Estimates for ideal, clean interfaces

ML-r2SCAN+rVV10 predicts that Zr₅Te₄(110) (I4/m)/NaHoS₂(101̄4) (R3̄m) (remark: this method failed a lab check: work of separation) has a work of separation of 0.81 J/m².

ML-r2SCAN+rVV10 predicts that NiSi₂(110) (Fm3̄m)/TaRu(101) (P4/mmm) has a work of separation of 4.26 J/m².